Approximate values: calculated results with some random noise added.

Note on a MoTeS/HgI2 heterobilayer: ΔEc (MoTeS relative to HgI2) with approximate r2SCAN+rVV10 with HSE06 band edges is about -1.03 eV.
Next is cubic TiCoSb(110)/orthorhombic LaScO3(001), where approximate r2SCAN+rVV10 with HSE06 band edges puts the ΔEv (TiCoSb relative to LaScO3) at 3.24 eV.
For the Rh Σ5(210) GB with Si_i (site 1) + P_i (site 2), we find the approximate r2SCAN (Ansatz, on a learned potential's structure, coarse mesh) ΔE_seg per defect to be about -1.1 eV.
As for the Hf_Al–Sc_Al complex in 2H-aluminum nitride, the E(+1/0) - E_VBM with approximate hybrid DFT (HSE06) comes out at 4.57 eV.
For the C_N–O_i complex in β-silicon nitride, the binding energy of the complex (positive means attraction) for neutral pair from neutral constituents expected from approximate hybrid DFT (HSE06) is about 1.72 eV.
System: Zn on Ga's site next to a vacancy of Ga in zinc-blende GaP (F-43m) (remark: Zn_Ga–v_Ga(0) can rearrange into a lower defect; the host may rearrange around Zn_Ga–v_Ga(0); Zn_Ga–v_Ga(-1) can rearrange into a lower defect; the host may rearrange around Zn_Ga–v_Ga(-1); Zn_Ga–v_Ga can rearrange into a lower defect); functional: approximate hybrid DFT (HSE06); E_CBM - E(0/-1): 1.8 eV.
Property: ΔEc (CdSe0.75Te0.25 relative to CdSe0.625Te0.375); system: the CdSe0.625Te0.375–CdSe0.75Te0.25 heterointerface, (001) orientation, at the in-plane lattice constant of CdSe0.75Te0.25; approximate HSE06 + spin-orbit coupling value: about -0.1 eV.
Modelling Ga for Ge in the film (site 7, with 7 Ti and 1 Ge as neighbours) at a contact of amorphous Ti0.50Ge0.50 on Ge, sample 1 with approximate HSE06 + spin-orbit coupling, one finds that the segregation energy relative to the bulk is about 0.04 eV.
For the E_CBM - E(-2/-3) of the Be_Ga–Ga_As complex in cubic gallium(III) arsenide (remark: at or just beyond a band edge in HSE06), approximate hybrid DFT (HSE06) yields -0.19 eV.
Evaluating the ΔEc (CaFI relative to BiOCl) for a CaFI/BiOCl heterobilayer with approximate r2SCAN+rVV10 with HSE06 band edges gives 3.01 eV.
What does approximate hybrid DFT (HSE06) give for the E(+2/+1) - E_VBM of the Ge_Al–N_O complex in corundum (aluminium oxide)? about 0.54 eV.
The short answer is that the approximate r2SCAN+rVV10 with HSE06 band edges ΔEc (MoS2 relative to BiOI) for MoS2 on BiOI is 0.83 eV.
Note on C on N's site next to Mn on Ga's site in wurtzite GaN (P63mc): binding energy of the complex (positive means attraction) for neutral pair from neutral constituents with approximate hybrid DFT (HSE06) is 0.8 eV.
